Machine-learning estimates (not first-principles results).

triclinic Sn<sub>3</sub>Ca<sub>5</sub>O<sub>11</sub> (space group P-1, #2), 300 K by ML-DFT-r2SCAN => lattice thermal conductivity κ<sub>pure</sub> of isotopically pure material 3.7 W/(m K)
monoclinic H<sub>3</sub>Bi<sub>2</sub>V<sub>3</sub>O<sub>12</sub> (space group C2/c, #15), temperature: 300 by ML-DFT-r2SCAN => isotropic average of the lattice thermal conductivity tensor at 300 K without isotopic disorder (phonon Boltzmann equation, r2SCAN meta-GGA) 1.18 W/(m K)
orthorhombic MgScO<sub>4</sub>B (space group Pnma, #62), 300 K by ML-DFT-r2SCAN => lattice thermal conductivity κ<sub>pure</sub> of isotopically pure material 6.2 W/(m K)
pseudo-hollandite Cr<sub>5</sub>TlS<sub>8</sub>, 300 K by ML-DFT-r2SCAN => lattice thermal conductivity κ<sub>pure</sub> of isotopically pure material 2.91 W/(m K)
monoclinic NpBaLiO<sub>5</sub> (space group C2/c, #15), 300 K by ML-DFT-r2SCAN => lattice thermal conductivity κ<sub>pure</sub> of isotopically pure material 2.40 W/(m K)
monoclinic TiPmO<sub>3</sub>Cl (space group C2/m, #12) by ML-DFT-r2SCAN => isotropic average of the lattice thermal conductivity tensor at 300 K without isotopic disorder (phonon Boltzmann equation, r2SCAN meta-GGA) 2.57 W/(m K)
monoclinic Pd<sub>3</sub>BaO<sub>6</sub> (space group C2/m, #12) by ML-DFT-r2SCAN => isotropic average of the lattice thermal conductivity tensor at 300 K without isotopic disorder (phonon Boltzmann equation, r2SCAN meta-GGA) 11.4 W/(m K)
monoclinic SnAl<sub>4</sub>O<sub>7</sub> (space group C2/c, #15) by ML-DFT-r2SCAN => isotropic average of the lattice thermal conductivity tensor at 300 K without isotopic disorder (phonon Boltzmann equation, r2SCAN meta-GGA) 6.7 W/(m K)
rhombohedral SrVS<sub>2</sub>O<sub>8</sub> (space group R-3, #148), 300 K by ML-r2SCAN+U => lattice thermal conductivity κ<sub>pure</sub> of isotopically pure material 2.24 W/(m K)
cubic MgCo<sub>2</sub>O<sub>4</sub> (magnesium cobaltite) (space group Fd-3m, #227) by ML-DFT-r2SCAN => isotropic average of the lattice thermal conductivity tensor at 300 K without isotopic disorder (phonon Boltzmann equation, r2SCAN meta-GGA) 69 W/(m K)
rhombohedral Ni<sub>3</sub>SO<sub>6</sub> (space group R-3, #148) by ML-DFT-r2SCAN => isotropic average of the lattice thermal conductivity tensor at 300 K without isotopic disorder (phonon Boltzmann equation, r2SCAN meta-GGA) 8.1 W/(m K)
rhombohedral U<sub>3</sub>MnNa<sub>2</sub>O<sub>11</sub> (space group R-3c, #167), 300 K by ML-r2SCAN+U => lattice thermal conductivity κ<sub>pure</sub> of isotopically pure material 2.14 W/(m K)
tetragonal PdKPSe<sub>4</sub> (space group I4/mcm, #140) by ML-r2SCAN+rVV10 => isotropic average of the lattice thermal conductivity tensor at 300 K without isotopic disorder (phonon Boltzmann equation, r2SCAN meta-GGA) 1.10 W/(m K)
orthorhombic SnAg<sub>2</sub>Te<sub>2</sub>S (space group Cmc2<sub>1</sub>, #36), 300 K by ML-r2SCAN+rVV10 => lattice thermal conductivity κ<sub>pure</sub> of isotopically pure material 0.47 W/(m K)
NaIrSe2 (space group P63mc), temperature: 300 by ML-DFT-r2SCAN => isotropic average of the lattice thermal conductivity tensor at 300 K without isotopic disorder (phonon Boltzmann equation, r2SCAN meta-GGA) 5.3 W/(m K)
monoclinic Bi<sub>2</sub>YK<sub>3</sub>S<sub>6</sub> (space group C2/m, #12), 300 K by ML-DFT-r2SCAN => lattice thermal conductivity κ<sub>pure</sub> of isotopically pure material 1.72 W/(m K)
orthorhombic Ca<sub>2</sub>OS (space group Cmc2<sub>1</sub>, #36), 300 K by ML-DFT-r2SCAN => lattice thermal conductivity κ<sub>pure</sub> of isotopically pure material 5.6 W/(m K)
pyrochlore terbium pyrogermanate by ML-DFT-r2SCAN => isotropic average of the lattice thermal conductivity tensor at 300 K without isotopic disorder (phonon Boltzmann equation, r2SCAN meta-GGA) 6.2 W/(m K)
YBiSeSCl2 (space group P21/m), at 300 K by ML-DFT-r2SCAN => lattice thermal conductivity κ<sub>pure</sub> of isotopically pure material 1.36 W/(m K)
orthorhombic Zn<sub>13</sub>Co<sub>3</sub>O<sub>16</sub> (space group Pmm2, #25), temperature: 300 by ML-DFT-r2SCAN => isotropic average of the lattice thermal conductivity tensor at 300 K without isotopic disorder (phonon Boltzmann equation, r2SCAN meta-GGA) 27.7 W/(m K)
cubic Pt<sub>2</sub>Yb<sub>2</sub>O<sub>7</sub> (space group Fd-3m, #227), temperature: 300 by ML-DFT-r2SCAN => isotropic average of the lattice thermal conductivity tensor at 300 K without isotopic disorder (phonon Boltzmann equation, r2SCAN meta-GGA) 15.6 W/(m K)
triclinic Pb<sub>4</sub>Na<sub>2</sub>O<sub>7</sub> (space group P-1, #2) by ML-DFT-r2SCAN => isotropic average of the lattice thermal conductivity tensor at 300 K without isotopic disorder (phonon Boltzmann equation, r2SCAN meta-GGA) 1.69 W/(m K)
tetragonal Tl<sub>2</sub>MgS<sub>4</sub> (space group I-4, #82), 300 K by ML-DFT-r2SCAN => lattice thermal conductivity κ<sub>pure</sub> of isotopically pure material 2.62 W/(m K)
cubic Co<sub>2</sub>MnSe<sub>4</sub> (space group Fd-3m, #227), 300 K by ML-DFT-r2SCAN => lattice thermal conductivity κ<sub>pure</sub> of isotopically pure material 14.2 W/(m K)
orthorhombic LiSr<sub>6</sub>GeP<sub>3</sub> (space group Pnma, #62) by ML-DFT-r2SCAN => isotropic average of the lattice thermal conductivity tensor at 300 K without isotopic disorder (phonon Boltzmann equation, r2SCAN meta-GGA) 1.50 W/(m K)
orthorhombic SnPt<sub>31</sub>S<sub>32</sub> (space group Imm2, #44), 300 K by ML-DFT-r2SCAN => lattice thermal conductivity κ<sub>pure</sub> of isotopically pure material 19.8 W/(m K)
monoclinic Ba<sub>3</sub>Si<sub>4</sub>P<sub>6</sub> (space group P2<sub>1</sub>/m, #11), 300 K by ML-DFT-r2SCAN => lattice thermal conductivity κ<sub>pure</sub> of isotopically pure material 1.16 W/(m K)
rhombohedral CsF<sub>3</sub> (cesium trifluoride) (space group R-3m, #166), 300 K by ML-DFT-r2SCAN => lattice thermal conductivity κ<sub>pure</sub> of isotopically pure material 1.04 W/(m K)
rhombohedral Sn<sub>2</sub>Mn<sub>2</sub>BaTe<sub>5</sub> (space group R-3m, #166), temperature: 300 by ML-r2SCAN+rVV10 => isotropic average of the lattice thermal conductivity tensor at 300 K without isotopic disorder (phonon Boltzmann equation, r2SCAN meta-GGA) 0.72 W/(m K)
monoclinic Ga<sub>3</sub>In<sub>4</sub>ThN<sub>7</sub> (space group C2/c, #15), 300 K by ML-DFT-r2SCAN => lattice thermal conductivity κ<sub>pure</sub> of isotopically pure material 8.7 W/(m K)
monoclinic CrPtSbO<sub>6</sub> (space group Pm, #6), 300 K by ML-r2SCAN+U => lattice thermal conductivity κ<sub>pure</sub> of isotopically pure material 34 W/(m K)
tetragonal Ga<sub>5</sub>I<sub>3</sub>Br<sub>2</sub>O<sub>5</sub> (space group P-42m, #111), temperature: 300 by ML-r2SCAN+rVV10 => isotropic average of the lattice thermal conductivity tensor at 300 K without isotopic disorder (phonon Boltzmann equation, r2SCAN meta-GGA) 2.69 W/(m K)